ML estimates for possibly hypothetical materials

We ran ML-r2SCAN+rVV10 on C₈H₁₁BrCuN₂O₃S in P1̄ and found that its distance to the next valence band of its spin is 0.100 eV.